Values estimated by a neural network:

crystal & space group & system & theory & remark & result \\
\hline
monoclinic TaSbO$_5$ & C2/m, monoclinic & - & ML-r2SCAN & - & predicted band gap 3.17 eV \\
Ge$_{24}$Te$_{39}$Si$_{37}$ glass & - & - & ML-HSE06 & a learned potential made the glass & predicted gap without tail states 1.53 eV \\
tetragonal Ba-Pt-Au-In compound Ba$_7$Pt$_2$Au$_2$In & I4/mmm, tetragonal & - & ML-r2SCAN & - & ρ(300 K) 86 micro-ohm cm \\
AuY/amorphous Al$_2$O$_3$ & - & - & ML-r2SCAN & a learned potential made the glass & unrelaxed work of adhesion 2.64 J/m2 \\
orthorhombic Mg-Ni-Rh compound MgNi$_5$Rh$_6$ & Immm, orthorhombic & - & ML-r2SCAN & - & plasma energy ħω_p 4.53 eV \\
monoclinic cesium rubidium molybdenum oxide Cs$_5$Rb$_4$Mo$_4$O$_{16}$ & P2$_1$/c, monoclinic & - & ML-r2SCAN+rVV10 & - & predicted band gap 0.39 eV \\
cubic Au-Al compound AuAl$_3$ & Pm$\bar{3}$m, cubic & Al vacancy hopping, path: the easiest & ML-r2SCAN on a learned potential's paths & - & migration barrier E$_m$ 0.60 eV \\
orthorhombic zirconium platinum germanide ZrPt$_7$Ge$_2$ & Pmmm, orthorhombic & - & ML-r2SCAN, quasi-harmonic to first order & - & direction-averaged linear expansion coefficient α$_L$(300 K) computed with the r2SCAN functional 9.1 ×10⁻⁶ K⁻¹ \\
triclinic C$_{18}$H$_{10}$Cl$_2$N$_2$O & P$\bar{1}$, triclinic & - & ML-r2SCAN+rVV10 & - & hole effective mass m$_h$* 7.0 m_0 \\
tetragonal Ru$_4$Si$_4$Sc$_3$Ga & I$\bar{4}$2m, tetragonal & (211)-oriented surface & ML-r2SCAN+rVV10 & - & E$_{surf}$ 2.07 J/m2 \\
Ga2Sn2S5 & Pna21 & Sn on S's site & ML-r2SCAN+rVV10 with HSE06 band edges & further charges may be stable & (+1/0) CTL above the VBM 0.92 eV \\
Fm-3m TaN(100) on Pnma Cs2S(101) & - & - & ML-r2SCAN+rVV10 with HSE06 band edges & this method failed a lab check & n-type Schottky barrier 1.16 eV \\
monoclinic MoAsO$_4$ & P2$_1$/c, monoclinic & T/K = 300 & ML-r2SCAN+U & - & lattice thermal conductivity without isotope scattering 4.5 W/mK \\
triclinic silver chloride Ag$_4$Cl$_5$ & P$\bar{1}$, triclinic & - & ML-r2SCAN+rVV10 & - & bulk modulus K 33.1 GPa \\
orthorhombic barium nickel titanium oxide Ba$_3$NiTi$_4$O$_{12}$ & Pmn2$_1$, orthorhombic & Ba_Ni + Ni_Ba antisite pair, charge: 0 & ML-r2SCAN & - & defect formation energy E$_{form}$ of a closely spaced antisite pair 4.13 eV \\
orthorhombic Sr-Ca-Pt compound Sr$_5$CaPt$_6$ & Immm, orthorhombic & - & ML-r2SCAN & - & shear modulus G 26.9 GPa \\